Surrogate-model predictions

ML-estimated hybrid DFT (HSE06) gives the W–Si complex (W_Y–Si_Y) in bixbyite yttrium(III) oxide a binding energy (positive if they attract) (Si_Y(-1) + W_Y(-2) → Si_Y–W_Y(-3)) of 0.87 eV.

ML-predicted hybrid DFT (HSE06) predicts that vanadium in an interstitial position next to Be in an interstitial position in α-quartz silicon dioxide [P3₂21] (remark: shallow levels aren't counted) has a transition level above valence band (+4/+3) of 2.29 eV.

ML-predicted DFT (r2SCAN) gives Bᵢ diffusion in diamond-cubic carbon [Fd-3m] (q=+3) a migration barrier of 1.21 eV.

estimated hybrid DFT (HSE06) predicts that the C–Lu complex (Cᵢ–Lu_Hf) in monoclinic hafnium dioxide has a binding energy (positive if they attract) (Fermi level at the conduction band's bottom) of -0.48 eV.

surrogate hybrid DFT (HSE06) predicts that As on Hf's site next to Nb on Hf's site in HfSiO4 [I41/amd] has a binding energy (positive if they attract) (As_Hf(-1) + Nb_Hf(0) → As_Hf–Nb_Hf(-1)) of 0.32 eV.

ML-DFT (r2SCAN) gives Moᵢ diffusion in β-gallia [C2/m] (q=+6) a migration barrier of 1.88 eV.

ML-hybrid DFT (HSE06) predicts that the Zr–C complex (Zr_Ga–C_Ga) in wurtzite gallium(III) nitride [P6₃mc] has a binding energy (positive if they attract) (between neutral defects) of 0.79 eV.

ML-predicted hybrid DFT (HSE06) gives the Zr–O complex (Zr_W–O_Se) in 2H-tungsten(IV) selenide (remark: shallow levels aren't counted) a transition level below conduction band (-1/-2) of 0.83 eV.

ML-hybrid DFT (HSE06) predicts that Cuᵢ diffusion in ordered ferroelectric Hf₀.₅Zr₀.₅O₂ [Pc] (q=-1) has a migration barrier of 1.21 eV.

ML-estimated hybrid DFT (HSE06) predicts that the Hf–Hf complex (Hf_Zr–Hf_Si) in tetragonal ZrSiO₄ (zirconium orthosilicate) [I4₁/amd] has a binding energy (positive if they attract) (Hf_Si(0) + Hf_Zr(-1) → Hf_Si–Hf_Zr(-1)) of 0.33 eV.

surrogate DFT (r2SCAN) gives Moᵢ diffusion in zinc blende ZnSe [F-43m] (q=0) a migration barrier of 1.03 eV.

ML-estimated hybrid DFT (HSE06) gives diffusion of the Co_C-V_C complex in 4H-carborundum [P6₃mc] (q=+3) a migration barrier of 5.38 eV.